Formula & Symmetry & System & Method & Remark & Result \\
\hline
In$_{0.3125}$Al$_{0.625}$Ga$_{0.0625}$P/InGaP (75% In) heterojunction, (110) orientation, at the in-plane lattice constant of InP & - & - & ML-HSE06 + SOC & this method failed a lab check & hole barrier from the first layer into the second -0.14 eV \\
V$_6$B$_5$O & P$\bar{6}$2m & - & ML-r²SCAN & - & bulk modulus 281 GPa \\
CaCdTe$_2$ & R$\bar{3}$m & Te$_{i}$ & ML-HSE06 & further charges may be stable & transition level above valence band (+1/0) 0.31 eV \\
FePd$_2$Cu & Pmmn & - & ML-r2SCAN+rVV10 & - & estimated band gap 0.00 eV \\
Sr$_2$Au$_6$In & P$\bar{3}$m1 & - & ML-PBEsol + SOC & - & resistivity at 300 K 28.5 μΩ cm \\
InP/In0.1875Al0.8125As0.5Sb0.5 on In0.375Al0.625As(001) & - & - & ML-HSE06 + SOC & this method failed a lab check & electron barrier from the first layer into the second 0.59 eV \\
Ba$_3$Ta$_2$O$_8$ & R$\bar{3}$m & - & ML-r2SCANh & - & estimated band gap 6.03 eV \\
amorphous Fe75H18N7 at 2.498 g/cm³ & - & - & ML-r2SCAN+rVV10 & a learned potential made the glass & formation energy 0.26 eV/atom \\
LaLuO$_3$/SrSnO$_3$ heterojunction, (001) orientation, at the in-plane lattice constant of LaSc$_{0.25}$In$_{0.75}$O$_3$ & - & - & an ML model of a dielectric-dependent hybrid + SOC & this method failed a lab check & electron barrier from the first layer into the second -3.57 eV \\
Ga$_2$FeWO$_6$ & P1 & - & ML-HSE06 & - & electronic permittivity 4.81 \\
(010) Sr$_{11}$Ru$_4$Zn$_9$ surface & Cmmm & - & ML-r²SCAN & - & surface energy 0.48 J/m² \\
(100) Na$_2$MoI$_2$O$_{10}$ surface & C2/m & from the bulk band edges & ML-HSE06 & - & ionization potential 7.11 eV \\
(0001) Na$_4$BaBi$_2$ surface & R$\bar{3}$m & - & ML-r2SCAN+rVV10 & - & ionization potential 2.92 eV \\
SrCuTeF & P4/nmm & Tb on Sr's site & ML-HSE06 & further charges may be stable; 4f levels left out & transition level above valence band (+1/0) 1.80 eV \\
BaNa$_9$In$_2$ & R$\bar{3}$m & - & ML-r²SCAN & - & energy of formation -0.10 eV per atom \\
interface between Pb (111) and SrMoO$_3$ (110) (cubic perovskite structure) & - & - & ML-r2SCAN+rVV10 & this method failed a lab check & work of separation 0.76 J/m² \\
amorphous Sn56Fe20Si18Ga6 oxide & - & - & ML-r2SCAN+rVV10 & a learned potential made the glass & density 5.49 g/cm³ \\
non-crystalline silicon calcium oxynitride (Ca/(Si+Ca) = 0.12, N/(N+O) = 0.28) & - & - & ML-r2SCAN with HSE06's shift & a learned potential made the glass; this method failed a lab check & estimated Tauc gap 5.56 eV \\
non-crystalline silicon tantalum lanthanum oxynitride (Ta/(Si+Ta+La) = 0.3, La/(Si+Ta+La) = 0.1, N/(N+O) = 0.38) & - & - & ML-r²SCAN & a learned potential made the glass & formation energy -2.21 eV/atom \\
(110) NaTlSe$_2$ surface & I$\bar{4}$2d & - & ML-r²SCAN & - & ionization potential 5.68 eV \\
two-layer MnGeTe$_3$ slab & - & - & ML-r2SCAN+rVV10 & this method failed a lab check & work of separation 0.325 J/m² \\
C$_{10}$H$_{10}$Cl$_4$CuP$_2$S & P1 & - & ML-HSE06 & - & estimated band gap 2.78 eV \\
(10$\bar{1}$0) ZrNiIn surface & P$\bar{6}$2m & - & ML-r²SCAN & - & work function 4.15 eV \\
(110) Sr$_5$Pt$_4$Au surface & P4/mmm & - & ML-r²SCAN & - & work function 2.66 eV \\